Crystal	Space group	Functional	Total infrared absorption intensity [km/mol]
K10Rb5Nb3O15	C2/c	ML-r2SCAN	12581